# A fitted model's guesses (not calculations)

[ML-r2SCAN+rVV10] La2NSe3Tb (space group P2_1/c): electron effective mass = 0.84 m0
[ML-r2SCAN] Rb3PtH5 (space group P4/mbm): electron effective mass = 1.03 m0
[ML-r2SCAN+rVV10] C15H8VCl2FO (space group Pc): electron effective mass = 8.0 m0
[ML-r2SCAN] scheelite-type terbium orthotantalate: electron effective mass = 2.9 m0
[ML-r2SCAN+rVV10] Ca5OP2S (space group Cmc2_1): electron effective mass = 0.47 m0
[ML-r2SCAN+rVV10] C40H24S2 (space group P-1): electron effective mass = 4.1 m0
[ML-r2SCAN] CuHgO8P2Sr (space group Pmma): electron effective mass = 10.7 m0
[ML-r2SCAN+rVV10] Zn12MoW3Se9S11 (space group Ccc2): electron effective mass = 4.6 m0
[ML-r2SCAN] Mg2O3Pr2Te2 (space group I4/mmm): electron effective mass = 0.83 m0
[ML-r2SCAN+rVV10] Mg3S4V (space group I4/mmm): electron effective mass = 1.05 m0
[ML-r2SCAN] Ca2GaNi2O7Y (space group Ima2): electron effective mass = 0.73 m0
[ML-r2SCAN] K2HfNpN4 (space group P2/m): electron effective mass = 1.82 m0
[ML-r2SCAN] CaInAlO4 (space group Cmcm): electron effective mass = 0.36 m0
[ML-r2SCAN] GaHf2Pt2Tl (space group I-42d): electron effective mass = 0.82 m0
[ML-r2SCAN] ordered Cs0.5Rb0.5Sr0.5Ca2.5O4 (space group Pm): electron effective mass = 1.33 m0
[ML-r2SCAN, over all directions] Bi2O7Te2 (space group C2/m): electron effective mass = 0.79 m0
[ML-r2SCAN] BBaS4Sc (space group P2_1/m): electron effective mass = 1.16 m0
[ML-r2SCAN+rVV10] AgScS2 (space group P63/mmc): electron effective mass = 0.73 m0
[ML-r2SCAN] InRuO4 (space group P2/c): electron effective mass = 2.8 m0
[ML-r2SCAN+U] CoGeLi4O6 (space group C2): electron effective mass = 11.3 m0
[ML-r2SCAN] CaMg4Be2P3H11 (space group P-3): electron effective mass = 0.69 m0
[ML-r2SCAN] Bi2CaO6 (space group P-31m): electron effective mass = 0.39 m0
[ML-r2SCAN+rVV10] lithium tetrabromopalladate (space group Cmce): electron effective mass = 0.98 m0
[ML-r2SCAN+U] FNbO2SZn (space group C2/m): electron effective mass = 1.91 m0